Approximate values: calculated results with some random noise added.

For reference, the approximate r2SCAN migration barrier (along [0 0 1]) for Al migration by the vacancy mechanism in ZrO2 (P21/c, monoclinic, on Zr's site, paired with a vacancy of Zr, charge -5) (remark: The guest and the vacancy have formal charges of one sign, so they may repel, and be kept together only by the definition) is about 1.6 eV.
For Pd migration by the interstitial mechanism in CdTe (F-43m, zinc-blende, charge 0), the approximate HSE06 migration barrier (in all three dimensions) is about 0.27 eV.
In this work, the migration barrier (within the (0 0 1) plane) for vacancy-assisted diffusion of substitutional selenium on sulfur sites in bulk 2H-MoS2 (No. 194, neutral) (remark: At the highest saddle the closed shell isn't the lowest electronic state; If the spin changes on the way, to 2 unpaired electrons, the barrier in r2SCAN could be as low as 2.49 eV; If the spin changes on the way, to 2 unpaired electrons, the barrier in HSE06 could be as low as 2.41 eV) at the approximate r2SCAN level is 2.5 eV.
For nickel hopping between interstitial positions in hexagonal La2O3 (No. 164, +2 charge state, unpaired electrons: 2) (remark: The lowest form's or the saddle's largest moves, in the smaller cell and then in HSE06, add up to over 0.8 Å, so HSE06's value is less sure), the migration barrier (within the (0 0 1) plane) expected from approximate HSE06 is about 0.53 eV.
Approximate HSE06 migration barrier (within the (0 0 1) plane) for silicon hopping between interstitial positions in rhombohedral YOF (No. 166, neutral) (remark: In r2SCAN a form with the displaced host atom further from the guest, or the host further rearranged, lies up to 0.4 eV below the lowest compact form; In r2SCAN the search met a form with two or more host atoms on other elements' sites, 1.7 eV under the path's top): about 0.63 eV.
Our approximate HSE06 estimate of the migration barrier (in all three dimensions) for vacancy-assisted diffusion of substitutional aluminum on gallium sites in zinc blende GaAs (No. 216, -3 charge state) is about 2.30 eV.
As for vacancy-assisted diffusion of substitutional fluorine on oxygen sites in bixbyite Sc2O3 (No. 206, +3 charge state) (remark: The guest and the vacancy have formal charges of one sign, so they may repel, and be kept together only by the definition), the migration barrier (in all three dimensions) with approximate HSE06 comes out at about 1.37 eV.
